These calculated values have been blurred a little, so none is exact

With approximate HSE06, we obtain for Li at an interstitial site in the first coordination shell of substitutional Be on the Ga site in beta-Ga2O3 (space group C2/m) a charge-neutral pair binding energy of 4.13 eV.

With approximate HSE06, we obtain for a nearest-neighbor pair of interstitial H and C at an Al site in alpha-Al2O3 (space group R-3c) a binding energy of the neutral pair of 5.32 eV.

With approximate HSE06, we obtain for the Zn_Si-Li_i pair in c-Si a binding energy of the neutral pair of 1.73 eV.

With approximate HSE06, we obtain for a Ca atom occupying a Ga site beside an As atom occupying a N site in wurtzite GaN (remark: As_N–Ca_Ga can rearrange into a lower defect) a charge transition level (0/-1) below the conduction band minimum of 2 eV.

With approximate HSE06, we obtain for the nearest-neighbour configuration of a single W atom replacing Hf and the Si-on-Hf substitution in baddeleyite-type HfO2 an energy released by the reaction Si_Hf(+1) + W_Hf(+2) → Si_Hf–W_Hf(+3) of 0.4 eV.

Calculations on B_int^+3 in rutile TiO2 with approximate r2SCAN yield a diffusion barrier (along [0 0 1]) of 0.97 eV.

Calculations on a complex of an oxygen atom occupying a nitrogen site and the nitrogen vacancy in cubic BN with approximate HSE06 (remark: O_N–v_N can rearrange into a lower defect; v_N can rearrange into a lower defect) yield a binding energy of the complex formed via O_N(+1) + v_N(+1) → O_N–v_N(+2) of -0.73 eV.

Calculations on Y occupying one Hf site with one H atom in an interstitial position as its nearest neighbour in HfZrO4 (space group Pc) (an ordered alloy) with approximate HSE06 yield a ε(+1/0) referenced to the valence band edge of 0.74 eV.